Estimated by a model fitted to DFT

## R-3m RbTbSe2(10-11) on P41212 SiO2(100)
surrogate r2SCAN+rVV10 results
work of separation: 1.67 J/m²

## Ni₂Ge(100)/WC(112̄0)
surrogate r2SCAN+rVV10 results
work of separation: 3.63 J/m²

## Pnnm PtGe2(101) on P21/m ZrSe3(001)
surrogate r2SCAN+rVV10 results
remark: this method failed a lab check: work of separation
work of separation: 0.59 J/m²

## MnPt(001)/BaCu₄S₃(010)
surrogate r2SCAN+rVV10 results
remark: this method failed a lab check: work of separation
work of separation: 1.47 J/m²

## P63/mmc AuSn(10-10) on I-42d AgAlSe2(110)
surrogate r2SCAN+rVV10 results
remark: this method failed a lab check: work of separation
work of separation: 0.88 J/m²

## Rh(001)/MoN(101̄0)
surrogate r2SCAN+rVV10 results
remark: this method has passed no lab check, and failed one on pairs that react
work of separation: 3.79 J/m²

## PtP₂(110)/CsPbF₃(110)
surrogate r2SCAN+rVV10 results
work of separation: 0.67 J/m²

## Hf₅Te₄(100)/Rb₂S(110)
surrogate r2SCAN+rVV10 results
remark: this method failed a lab check: work of separation
work of separation: 0.61 J/m²

## Ti₂AlN(0001)/GeS(100)
surrogate r2SCAN+rVV10 results
remark: this method failed a lab check: work of separation
work of separation: 2.87 J/m²

## Im-3m Fe(100) on Cmcm NiB(111)
surrogate r2SCAN+rVV10 results
work of separation: 4.56 J/m²

## YH₂(111)/AlInN₂(010) [wurtzite (10-10)]
surrogate r2SCAN+rVV10 results
remark: this method failed a lab check: work of separation
work of separation: 1.91 J/m²

## Ni₃Si(110)/MgAu(111)
surrogate r2SCAN+rVV10 results
work of separation: 2.92 J/m²